Estimates from a network trained on simulations for materials that may not exist (not calculations)

tetragonal Al8CoCa3O16 (#115)
functional: ML-r²SCAN+U and HSE06
largest harvesting figure: 0.3 GPa

monoclinic Au7Zn8Al3Mg6 (#10)
functional: ML-r2SCAN
plasmonic quality −ε1/ε2 at 633 nm: 0.9

monoclinic Sn2Tl6Ce3Ca10Cl42 (#12)
functional: ML-r²SCAN+rVV10 shifted to the HSE06 gap
birefringence at 589 nm: 0.08

triclinic Si10H10As4OS (#2)
functional: ML-r²SCAN+rVV10
elastic constant (C66): 8 GPa